## strontium nickel zinc arsenide (Sr₂NiZn₂As₃) [P6₃/mmc], (101̄0) surface plane
ML-DFT (r2SCAN) results
work function: 3.50 eV

## Al₀.₄₃₇₅Ga₀.₅₆₂₅As–In₀.₂₅Al₀.₇₅As heterointerface, pseudomorphic on InAs₀.₅P₀.₅(001)
ML-HSE06 with spin–orbit coupling results
remark: this method failed a lab check
valence band offset ΔE_v (positive if lower in the second layer): 0.27 eV

## non-crystalline Si₁₆.₄Ta₁₀.₇Ti₄.₄O₆₈.₅
ML-DFT (r2SCAN) results
remark: a learned potential made the glass
DC dielectric constant: 8.7

## tetragonal CdZnTe₂ (001) [zincblende (100)] on a hexagonal La (0001) substrate
ML-r2SCAN+rVV10 results
remark: this method failed a lab check
ideal work of separation (W_sep): 1.88 J/m2

## C₁₃H₈F₂N₄S [C2/c]
ML-hybrid DFT (HSE06) results
predicted electronic band gap: 3.36 eV

## Zr₃₁CrO₁₅N₃₃ [P1], neutral missing Cr atom, Cr-rich chemical potentials
ML-DFT (r2SCAN) results
defect formation enthalpy ΔH_f: 5.22 eV

## BePdBr6 [C2/m]
ML-r2SCAN+rVV10 results
formation energy from the elements: -0.56 eV atom⁻¹

## La2CoIr4Zn3 [P-4m2]
ML-DFT (r2SCAN) results
formation energy from the elements: -0.49 eV atom⁻¹

## silver zinc aluminum telluride (AgZn₂AlTe₄) [I4̄2m]
ML-r2SCAN and r2SCAN+rVV10 results
total (electronic + ionic) dielectric constant: 10.1

## Li₂La₂O₂TeSe [P4mm], Sb-for-Se substitution
ML-r2SCAN with HSE06 band edges results
remark: further charges may be stable
acceptor ionization energy (0/−1): 1.06 eV

## rubidium tin telluride (Rb₄Sn₂Te₇) [R3̄m]
ML-r2SCAN+rVV10 results
average electron effective mass: 0.44 m_e

## VWS8 [P1]
ML-DFT (r2SCAN) results
formation energy from the elements: -0.57 eV atom⁻¹

## Hf-Pt-Cu compound HfPtCu₄ [F4̄3m], (111) surface plane
ML-r2SCAN+rVV10 results
specific surface energy: 2.24 J/m2

## Ba-Ag-Rh compound Ba₆Ag₃Rh [P2₁/m], Ag and Rh on each other's sites, charge: 0
ML-DFT (r2SCAN) results
defect formation energy E_form of a closely spaced antisite pair: 0.00 eV

## single-layer ZrSe₃ on an In (001) electrode
ML-r2SCAN+rVV10 results
unrelaxed separation energy per unit area: 0.81 J/m2

## In₀.₀₆₂₅Al₀.₉₃₇₅Sb–In₀.₂₅Al₀.₇₅As₀.₁₈₇₅Sb₀.₈₁₂₅ heterointerface, pseudomorphic on InAs(001)
ML-HSE06 with spin–orbit coupling results
remark: this method failed a lab check
valence band offset ΔE_v (positive if lower in the second layer): 0.01 eV